# Learned estimates of DFT results for real and hypothetical materials (not first-principles results)

R-3m Ba2NF(10-14)/P-3m1 ZrS2(0001) stack; ML-r2SCAN+rVV10 (remark: this method failed a lab check); ideal work of separation 0.85 J m-2
non-crystalline Sb4Te49S47; ML-r2SCAN+rVV10 (remark: a learned potential made the glass); formation energy relative to the pure elements 0.11 eV atom⁻¹
In2AlN3 (space group Cmc21), (100) surface, from the bulk band edges; ML-DFT-r2SCAN; E_vac − E_VBM 5.52 eV
TiAl/ZnSe(001) metal-semiconductor junction; ML-DFT-r2SCAN; specific interface energy γi 0.25 J m-2
tetragonal MgHgCd2Se4 (space group No. 121), H at an interstitial site; ML-DFT-HSE06 (remark: further charges may be stable); E(0/+1) - E_VBM 1.61 eV
1L-WSe2 covered by a-Gd2O3; ML-r2SCAN with hybrid band edges (remark: a learned potential made the glass; this method failed a lab check); barrier height for electrons going from WSe2 to Gd2O3 2.54 eV
amorphous N89Cu11 oxide; ML-r2SCAN+rVV10 (remark: a learned potential made the glass); mass density (ρ) 3.50 g/cm³
cubic Ir (space group No. 225), zirconium dissolved at low concentration; ML-DFT-r2SCAN; solution enthalpy referenced to the pure solute element -2.32 eV
a-SiO2/a-HfO2 (oxide layer: 75% Tl + 25% Ge); ML-DFT-r2SCAN (remark: a learned potential made the glass; this method failed a lab check; the HfO2 is largely crystalline); Vt shift -1.059 V
hexagonal B10O9N4 (space group No. 189), (21-30) surface; an ML model of the study of adsorption in HSE06+D4 (starting from r2SCAN's structures); H2O adsorption energy (HSE06+D4) -1.41 eV
rhombohedral Nb2Zn3CuSbC3 (space group No. 166); ML-DFT-r2SCAN; plasma frequency 4.31 eV
orthorhombic Zr3RuB4 (space group No. 47); ML-DFT-r2SCAN; estimated bandgap 0.00 eV
orthorhombic SrCaHf2O6 (space group No. 44); ML-DFT-HSE06; estimated bandgap 5.81 eV
tetragonal Au3Sn (space group No. 139); ML-DFT-r2SCAN; ρ(300 K) 17.1 μΩ-cm
hexagonal BaPt2Al (space group No. 194), (11-20) surface; ML-RPBE; RPBE adsorption energy of CO -1.39 eV
amorphous Hf81Te19 oxynitride with 10% N; ML-r2SCAN with HSE06's shift (remark: a learned potential made the glass; this method failed a lab check); estimated Tauc gap energy ET 3.77 eV